Estimated by a model fitted to DFT

We ran ML-estimated r2SCAN+rVV10 on the K2SiF6(111) [Fm-3m]/Cs2O(0001) [R-3m] interface and found that its work of separation is 0.18 J/m².